| Compound | Method | Shortest film–substrate distance [Å] |
|---|---|---|
| BaHBr(001) (P4/nmm) with a TaC(100) (Fm-3m) overlayer | ML-r2SCAN+rVV10 | 3.04 |